Ag2MnZr2F14 (space group C2/m) by ML-r2SCAN → electron effective mass m* 6.6 m_0
film of face-centered cubic Al(100) on cubic MnS(100) by ML-r2SCAN+rVV10 with HSE06 band edges (remark: this method failed a lab check) → Φ_Bn 1.49 eV
crystalline Mo3ScN4/a-HfO2 by ML-r2SCAN (remark: a learned potential made the glass; this method failed a lab check) → EWF 3.78 eV
Pb(001)/ThO2(111) interface by ML-r2SCAN+rVV10 with HSE06 band edges → Φ_Bn 2.60 eV
a-Si0.8Sr0.13Y0.07O1.598N0.158 by an ML model of a learned potential → dens. 2.82 g/cm³
RhSn/Ga2AsSb(001) metal-semiconductor junction by ML-r2SCAN → interfacial energy 0.68 J/m^2
Zn4O2NF (space group Cmcm) by ML-HSE06 → predicted band gap 2.23 eV
monoclinic Ga2O3(100) with a tetragonal CuBSe2(101) overlayer by ML-r2SCAN+rVV10 (remark: this method failed a lab check) → ideal work of separation (W_sep) 0.54 J/m^2
Er2MgS4 (space group Fd-3m), H_i defect by an ML model of the study of a defect (r2SCAN+rVV10, against HSE06's band edges) (remark: further charges may be stable) → formation energy of the defect with the Fermi level at mid-gap, under growth conditions that favour it 1.37 eV
Fe3Rh4Cd (space group Im-3m) by ML-r2SCAN → ω_p 4.69 eV
B1 MgO(100)/tetragonal Rb2HgO2(101) heterojunction by ML-r2SCAN+rVV10 with HSE06 band edges → valence band offset E_v(MgO) − E_v(Rb2HgO2) -0.26 eV
Ca in the Ni matrix (T = 600 K) by ML-r2SCAN → ΔG_seg (bulk → GB) -1.62 eV
Na4Ca3SiPbO9 (space group C2/c) by ML-r2SCAN → hole eff. mass 6.2 m_0
film of body-centered cubic Ta(110) on tetragonal Cu2CdSnS4(001) by ML-r2SCAN+rVV10 with HSE06 band edges (remark: this method failed a lab check) → Φ_Bn 0.42 eV
a-As40Se60 by ML-r2SCAN+D3 (remark: a learned potential made the glass) → predicted band gap excluding tail states 1.69 eV
amorphous 27.6Y2O3–44.7TiO2–23.7SiO2–3.9Ta2O5 (mol%) by ML-r2SCAN (remark: a learned potential made the glass) → per-atom formation energy -3.31 eV/atom
TiO2(112) [I4_1/amd] with an orthorhombic Pd3S(001) overlayer by ML-r2SCAN+rVV10 (remark: this method failed a lab check) → ideal work of separation (W_sep) 0.87 J/m^2
Co3Bi on amorphous Al2O3 with 4.5 O/nm² between them by ML-r2SCAN (remark: a learned potential made the glass) → W_sep (unrelaxed) 1.40 J/m^2
In0.1875Ga0.8125As/GaAs on GaSb(001) by ML-HSE06 with spin–orbit coupling (remark: this method failed a lab check) → valence band offset E_v(In0.1875Ga0.8125As) − E_v(GaAs) -0.05 eV
Cs2NaVBr6 (space group Fm-3m) by ML-r2SCAN+U+rVV10 → formation energy -1.66 eV/atom
Sr2Au3Sn (001) (space group Pmm2) by ML-r2SCAN → surface energy γ 0.73 J/m^2
lanthanum fluoroselenide (LaSeF) (space group P4/nmm), (001)-oriented surface, from the bulk band edges by ML-r2SCAN → ionization energy 6.41 eV
BaLa10Mg2In5 (space group P6_3/mmc) by ML-HSE06 → predicted band gap 0.00 eV
cubic NaCl(100) with a hexagonal Mg(0001) overlayer by ML-r2SCAN+rVV10 (remark: this method failed a lab check) → ideal work of separation (W_sep) 0.21 J/m^2
Ag3PaSe2S2 (space group Cmm2), N_S defect by ML-DD-RSH-CAM (remark: further charges may be stable) → (−1/0) level relative to the valence band maximum 0.21 eV
Zr7CuRh8Se2S16 (space group P2/m) by ML-HSE06 → predicted band gap 0.00 eV
MgEuSi2P4 (space group I-4) by ML-r2SCANh (remark: without LO-TO splitting) → highest Γ-point phonon frequency 521 cm⁻¹
Sr/AlN(10-10) metal-semiconductor junction by ML-r2SCAN with HSE06 band edges (remark: this method failed a lab check) → Φ_Bn 2.54 eV
Ca9Bi3O2 (space group P-3m1) by ML-r2SCAN+rVV10 → shear modulus μ 30.5 GPa
AlPO4 (space group P42/m), interstitial P by ML-r2SCAN with HSE06 band edges (remark: further charges may be stable) → (0/+1) level relative to the valence band maximum 4.26 eV
film of hexagonal V2AlC(0001) on rhombohedral LaSb5O12(10-11) by ML-r2SCAN+rVV10 with HSE06 band edges (remark: this method failed a lab check) → Φ_Bn 1.03 eV
InGaP (In content 50%)–InAlAs (In content 12.5%) heterointerface on a (001) InP substrate by ML-HSE06 with spin–orbit coupling (remark: this method failed a lab check) → conduction band offset E_c(In0.125Al0.875As) − E_c(In0.5Ga0.5P) 0.22 eV